Within ML-r²SCAN+U, CdCrO4 (space group Pnma) is found to have a valence-band separation Ev1 − Ev2 within the VBM spin channel of 0.005 eV.
Within ML-r2SCAN meta-GGA, hexagonal radium manganese sulfide RaMnS₃ (space group P6₃/mmc) is found to have a valence-band separation Ev1 − Ev2 within the VBM spin channel of 0.092 eV.
Within ML-r2SCAN meta-GGA, monoclinic EuGa₂(SeO₃)₄ (space group P2/m) is found to have a valence-band separation Ev1 − Ev2 within the VBM spin channel of 0.004 eV.
monoclinic O₄H₅IrN₉ (space group P2₁/c) was studied in ML-r²SCAN+rVV10, where its valence-band separation Ev1 − Ev2 within the VBM spin channel equals 0.005 eV.
Within ML-r²SCAN+U, triclinic manganese chromium vanadium oxide MnCrV₄O₁₂ (space group P1) is found to have a valence-band separation Ev1 − Ev2 within the VBM spin channel of 0.631 eV.
triclinic calcium manganese oxide Ca₁₂Mn₆O₂₃ (space group P1̄) was studied in ML-r²SCAN+U, where its valence-band separation Ev1 − Ev2 within the VBM spin channel equals 0.018 eV.
tetragonal potassium ruthenium fluoride K₂RuF₆ (space group P4₂/mnm) was studied in ML-r2SCAN meta-GGA, where its valence-band separation Ev1 − Ev2 within the VBM spin channel equals 0.000 eV.
orthorhombic CuNiSnO(PO₄)₂ (space group Pnma) was studied in ML-r²SCAN+U, where its valence-band separation Ev1 − Ev2 within the VBM spin channel equals 0.000 eV.
rhombohedral Rb₃Cr(OH)₆ (space group R3̄c) was studied in ML-r²SCAN+U, where its valence-band separation Ev1 − Ev2 within the VBM spin channel equals 0.005 eV.
monoclinic Li₄TmMnSnSbS₈ (space group C2/c) was studied in ML-r2SCAN meta-GGA, where its valence-band separation Ev1 − Ev2 within the VBM spin channel equals 0.146 eV.
MgMnF4 (space group Cm) was studied in ML-r²SCAN+U, where its valence-band separation Ev1 − Ev2 within the VBM spin channel equals 0.092 eV.
Y2Mo2O7 (space group Pnnm) was studied in ML-r²SCAN+U, where its valence-band separation Ev1 − Ev2 within the VBM spin channel equals 0.003 eV.
cubic iron lanthanum oxide FeLa₂O₄ (space group Fd3̄m) was studied in ML-r²SCAN+U, where its valence-band separation Ev1 − Ev2 within the VBM spin channel equals 0.012 eV.
monoclinic yttrium nickel ruthenium oxide Y₂NiRuO₆ (space group P2₁/c) was studied in ML-r²SCAN+U, where its valence-band separation Ev1 − Ev2 within the VBM spin channel equals 0.012 eV.
triclinic vanadium titanium oxide VTiO₃ (space group P1) was studied in ML-r²SCAN+U, where its valence-band separation Ev1 − Ev2 within the VBM spin channel equals 0.023 eV.
Within ML-r²SCAN+U, monoclinic SnVP₂O₇ (space group P2₁) is found to have a valence-band separation Ev1 − Ev2 within the VBM spin channel of 0.003 eV.
MnCr(BO3)2 (space group Fddd) was studied in ML-r²SCAN+U, where its valence-band separation Ev1 − Ev2 within the VBM spin channel equals 0.099 eV.
triclinic potassium strontium rhenium bromide KSr₂ReBr₈ (space group P1) was studied in ML-r²SCAN+rVV10, where its valence-band separation Ev1 − Ev2 within the VBM spin channel equals 0.099 eV.
Within ML-r2SCAN meta-GGA, triclinic FrCs₈Na₃Cr₄H₂₄ (space group P1̄) is found to have a valence-band separation Ev1 − Ev2 within the VBM spin channel of 0.005 eV.
monoclinic Ca₈CdZnFe₆Si₁₆O₄₈ (space group C2) was studied in ML-r²SCAN+U+rVV10, where its valence-band separation Ev1 − Ev2 within the VBM spin channel equals 0.030 eV.
triclinic magnesium lutetium manganese oxide MgLuMn₄O₇ (space group P1) was studied in ML-r²SCAN+U, where its valence-band separation Ev1 − Ev2 within the VBM spin channel equals 0.085 eV.
FeO6Br2 (space group P2/m) was studied in ML-r²SCAN+rVV10, where its valence-band separation Ev1 − Ev2 within the VBM spin channel equals 0.035 eV.
Within ML-r²SCAN+U, rhombohedral Cs₂Mn(TiO₃)₂ (space group R3̄m) is found to have a valence-band separation Ev1 − Ev2 within the VBM spin channel of 0.032 eV.
Within ML-r²SCAN+rVV10, monoclinic cesium yttrium neptunium telluride Cs₂Y₂NpTe₆ (space group C2/m) is found to have a valence-band separation Ev1 − Ev2 within the VBM spin channel of 0.007 eV.
Within ML-r²SCAN+U, ZnCo3O8 (space group Cmc21) is found to have a valence-band separation Ev1 − Ev2 within the VBM spin channel of 0.010 eV.
NaCo2MgO6 (space group R3) was studied in ML-r²SCAN+U, where its valence-band separation Ev1 − Ev2 within the VBM spin channel equals 0.042 eV.
Within ML-r²SCAN+U, monoclinic magnesium vanadium oxide Mg₃VO₄ (space group P2/c) is found to have a valence-band separation Ev1 − Ev2 within the VBM spin channel of 0.000 eV.
triclinic Ba₄AlGaRu₂O₁₂ (space group P1̄) was studied in ML-r2SCAN meta-GGA, where its valence-band separation Ev1 − Ev2 within the VBM spin channel equals 0.022 eV.
monoclinic CsRbMn₂Tl₂S₄ (space group Cm) was studied in ML-r2SCAN meta-GGA, where its valence-band separation Ev1 − Ev2 within the VBM spin channel equals 0.120 eV.
trigonal thorium plutonium oxide ThPu₂O₆ (space group P3̄m1) was studied in ML-r2SCAN meta-GGA, where its valence-band separation Ev1 − Ev2 within the VBM spin channel equals 0.092 eV.
Within ML-r2SCAN meta-GGA, rhombohedral praseodymium mercury chromium sulfide PrHg₂Cr₃S₈ (space group R3̄m) is found to have a valence-band separation Ev1 − Ev2 within the VBM spin channel of 0.005 eV.
rhombohedral lithium barium ruthenium oxide LiBa₃RuO₆ (space group R3̄c) was studied in ML-r2SCAN meta-GGA, where its valence-band separation Ev1 − Ev2 within the VBM spin channel equals 0.000 eV.